Within ML-DFT-r2SCAN, Y2PdRu [#123] is found to have an E_coh of 5.39 eV per atom. Within ML-DFT-r2SCAN, Sn4GaMn14Se18S [#25] is found to have an E_coh of 3.67 eV per atom. Bi3Al4As [#215] was studied in ML-r2SCAN+rVV10, where its E_coh equals 3.30 eV per atom. RuHgCl2F4 [#15] was studied in ML-r2SCAN+rVV10, where its E_coh equals 3.22 eV per atom. Al3TeO6 [#5] was studied in ML-DFT-r2SCAN, where its E_coh equals 5.65 eV per atom. Within ML-r2SCAN+rVV10, PbBiAu2Ca2 [#6] is found to have an E_coh of 3.64 eV per atom. Within ML-DFT-r2SCAN, Au4NaSb3F12 [#204] is found to have an E_coh of 3.43 eV per atom. Rh6Ni5Ge [#71] was studied in ML-DFT-r2SCAN, where its E_coh equals 5.04 eV per atom. Pd3TcNi [P21/m] was studied in ML-DFT-r2SCAN, where its E_coh equals 4.64 eV per atom. LiCsCN2 [#129] was studied in ML-r2SCAN+rVV10, where its E_coh equals 4.58 eV per atom. Within ML-DFT-r2SCAN, Zn2Ni7Ta [#139] is found to have an E_coh of 4.49 eV per atom. Within ML-DFT-r2SCAN, V2TaScP2C2 [#6] is found to have an E_coh of 6.32 eV per atom.